Learned estimates of DFT results (not simulated directly).

[ML-DFT-r2SCAN] CrCu5Ga2 in P4/mmm: resistivity at 300 K = 16.3 μΩ cm
[ML-DFT-r2SCAN] Rh5CuIn6 in Pmmn: resistivity at 300 K = 13.1 μΩ cm
[ML-DFT-PBEsol] Pt4Ag7 in Cm: resistivity at 300 K = 5.4 μΩ cm
[ML-DFT-r2SCAN] Ba6Mg2Cd8Ga2Pt9 in I-43m: resistivity at 300 K = 57 μΩ cm
[ML-DFT-r2SCAN] Zr2In3 in Fdd2: resistivity at 300 K = 44.9 μΩ cm
[ML-DFT-r2SCAN] Ga3Sn3Pt10 in I4cm: resistivity at 300 K = 33.7 μΩ cm
[ML-DFT-PBEsol] Sb5Pt in Cmmm: resistivity at 300 K = 22.7 μΩ cm
[ML-DFT-r2SCAN] CaZnB in R-3: resistivity at 300 K = 35.1 μΩ cm